{"compound": "junction between Y₀.₅La₀.₅InO₃ and SrHfO₃, coherently strained to (001)-oriented LaInO₃", "method": "an ML model of a dielectric-dependent hybrid+SOC", "remark": "this method failed a lab check", "hole barrier from the first layer into the second [eV]": 0.60}
{"compound": "La3Co5O12", "space_group": "Ia-3d", "system": "neutral O vacancy, O-rich", "method": "ML-HSE", "formation energy [eV]": 3.59}
{"compound": "NbVW14", "space_group": "Cmmm", "system": "(110) surface", "method": "ML-r²SCAN", "work function [eV]": 4.24}
{"compound": "Sc₃C₂O", "space_group": "C2/m", "system": "(131) surface", "method": "ML-r2SCAN+rVV10", "surface energy [J/m2]": 1.48}
{"compound": "glassy (HfO₂)₀.₄₁₈(SiO₂)₀.₃₃₉(B₂O₃)₀.₁₃(SrO)₀.₁₁₃", "method": "ML-r2SCAN with HSE06's shift", "remark": "a learned potential made the glass; this method failed a lab check", "predicted Tauc gap [eV]": 6.06}
{"compound": "glassy (Al₂O₃)₀.₄₃₉(GeO₂)₀.₅₆₁", "method": "ML-r2SCAN+rVV10", "remark": "a learned potential made the glass", "density [g/cm³]": 3.79}
{"compound": "Th₂Se₅", "space_group": "Pbcn", "system": "F_Se defect, in the growth that favours it most", "method": "ML-r2SCAN with HSE06 band edges", "remark": "further charges may be stable", "formation energy with Fermi level in mid gap [eV]": 1.40}
{"compound": "LaIr₄Pt₂₄Rh₃", "space_group": "C2/m", "method": "ML-r²SCAN", "bulk modulus [GPa]": 255}
{"compound": "Be5Sb2Te4", "space_group": "I41/amd", "method": "ML-r²SCAN", "hole mass [m_e]": 0.37}
{"compound": "NbH₂ in contact with InGaP₂ (110)", "method": "ML-r²SCAN", "interface energy [J/m²]": 0.88}
{"compound": "Zn₅GaBP", "space_group": "P4mm", "method": "ML-r²SCAN", "remark": "without LO-TO splitting", "highest zone-center phonon [cm-1]": 643}
{"compound": "CaIBr (calcium bromide iodide)", "space_group": "Pnma", "method": "ML-r2SCAN+rVV10", "remark": "without LO-TO splitting", "highest zone-center phonon [cm-1]": 217}
{"compound": "junction between GaP and ZnTe₀.₁₂₅Se₀.₈₇₅, coherently strained to (001)-oriented GaAs", "method": "ML-HSE06+SOC", "remark": "this method failed a lab check", "hole barrier from the first layer into the second [eV]": 0.32}
{"compound": "Li₂ZnSnO₄", "space_group": "Pmn2₁", "method": "ML-r²SCAN", "remark": "without LO-TO splitting", "highest zone-center phonon [cm-1]": 671}
{"compound": "Pm-3n W(110) on I-42d AgAlSe2(103)", "method": "ML-r2SCAN+rVV10 with HSE06 band edges", "remark": "this method failed a lab check", "electron barrier [eV]": 0.94}
{"compound": "a-SiO₂/(Nb,Gd)Ox/a-HfO₂ (Nb:Gd = 75:25 in the interlayer)", "method": "ML-r²SCAN", "remark": "a learned potential made the glass; this method failed a lab check; the HfO2 is largely crystalline", "threshold shift [V]": -0.186}
{"compound": "glassy Ge₁₁As₁₁S₇₈", "method": "an ML model of a learned potential", "density [g/cm³]": 2.38}
{"compound": "LiCuUS₃", "space_group": "Cmcm", "system": "(112) surface", "method": "an ML model of the study of adsorption in HSE06+D4 (starting from r2SCAN's structures)", "adsorption energy of CO by HSE06+D4 [eV]": -0.68}
{"compound": "Pt (100)/monolayer PdSe₂", "method": "ML-r2SCAN+rVV10", "unrelaxed work of separation [J/m²]": 2.27}
{"compound": "La₆GeC₂Te₃", "space_group": "C2/m", "method": "ML-r²SCAN", "bulk modulus [GPa]": 62}
{"compound": "glassy AlO₀.₈₃N₀.₄₄₇", "method": "ML-r²SCAN", "remark": "a learned potential made the glass", "formation energy [eV/atom]": -2.37}
{"compound": "P6₃22 Ni₃N (10-11) on P4₂/mnm SnO₂ (100), coincidence cell 2", "method": "ML-r2SCAN+rVV10 with HSE06 band edges", "remark": "this method failed a lab check", "electron barrier [eV]": -0.20}
{"compound": "LaInBiAs", "space_group": "P21/m", "system": "(10-1) surface", "method": "ML-r2SCAN+rVV10", "work function [eV]": 3.86}
{"compound": "K₂MgO₂", "space_group": "I4/mmm", "system": "(110) surface", "method": "ML-r2SCAN+U", "ionization potential [eV]": 3.41}
{"compound": "glassy La₀.₄₇Si₀.₄₃Y₀.₁O₁.₂₂₆N₀.₃₂₆", "method": "an ML model of a learned potential", "density [g/cm³]": 4.92}
{"compound": "CaGe₂F₆", "space_group": "C2/c", "method": "ML-r²SCAN", "remark": "without LO-TO splitting", "highest zone-center phonon [cm-1]": 561}
{"compound": "Fe2O3", "space_group": "P21/c", "system": "O migration by the vacancy mechanism, charge: -2, path: the easiest", "method": "ML-r2SCAN on a learned potential's paths", "migration barrier [eV]": 0.95}
{"compound": "junction between In₀.₃₁₂₅Ga₀.₆₈₇₅As₀.₈₁₂₅P₀.₁₈₇₅ and Al₀.₈₁₂₅In₀.₁₈₇₅As, coherently strained to (001)-oriented InP", "method": "ML-HSE06+SOC", "remark": "this method failed a lab check", "electron barrier from the first layer into the second [eV]": 0.64}
{"compound": "Ca2LaInSe4", "space_group": "I4/mmm", "method": "ML-r²SCAN", "shear modulus [GPa]": 28.7}
{"compound": "monolayer BiOI on Ag(100)", "method": "ML-r2SCAN+rVV10", "unrelaxed work of separation [J/m²]": 0.50}
{"compound": "Pb(111) on ZnO(11−20) (wurtzite structure)", "method": "ML-r2SCAN+rVV10 with HSE06 band edges", "electron barrier [eV]": -0.06}
{"compound": "Ga₂AsP covered by a-Al₀.₅Si₀.₅N₁.₁₇", "method": "ML-r2SCAN with hybrid band edges", "remark": "a learned potential made the glass; this method failed a lab check", "electron barrier [eV]": 1.34}